Machine-learning estimates, not calculations

- film of Y₃Ge₄ (001) [Cmcm] on CsPbBr₃ (010) [Pnma]: estimated r2SCAN+rVV10 (remark: this method failed a lab check: work of separation) work of interfacial separation 1.1 J/m2
- film of Ru₂Si (100) [Pnma] on TaN (10-10) [P-6m2]: estimated r2SCAN+rVV10 work of interfacial separation 3.1 J/m2
- film of Zr (10-11) [P6₃/mmc] on Y₃Ge₅ (011) [Fdd2]: estimated r2SCAN+rVV10 work of interfacial separation 3.1 J/m2
- film of Tc (0001) [P6₃/mmc] on WC (10-10) [P-6m2]: estimated r2SCAN+rVV10 work of interfacial separation 5.5 J/m2
- Im-3m Mo(110) on P63/mmc Zr2N2S(0001): estimated r2SCAN+rVV10 (remark: this method failed a lab check: work of separation) work of interfacial separation 3.1 J/m2
- film of Mo (110) [Im-3m] on HfTe₂ (0001) [P-3m1]: estimated r2SCAN+rVV10 work of interfacial separation 1.5 J/m2
- R-3m PdCoO2(01-12) on Pnma Ni3B(001): estimated r2SCAN+rVV10 work of interfacial separation 2.6 J/m2
- film of YF₃ (010) [Pnma] on SrHBr (001) [P4/nmm]: estimated r2SCAN+rVV10 work of interfacial separation 0.3 J/m2
- Fm-3m Rh(111) on R-3m RbDyS2(10-11): estimated r2SCAN+rVV10 (remark: this method failed a lab check: work of separation) work of interfacial separation 1.3 J/m2
- film of RbSmO₂ (10-14) [R-3m] on HfGeTe₄ (010) [Cmc2₁]: estimated r2SCAN+rVV10 work of interfacial separation 0.5 J/m2
- film of Ti₄O₅ (101) [I4/m] on RuO₂ (110) [P4₂/mnm]: estimated r2SCAN+rVV10 work of interfacial separation 5 J/m2
- film of Ba₂BiSbO₆ (11-20) [R-3] on Cs₂SnCl₆ (110) [Fm-3m]: estimated r2SCAN+rVV10 work of interfacial separation 0.2 J/m2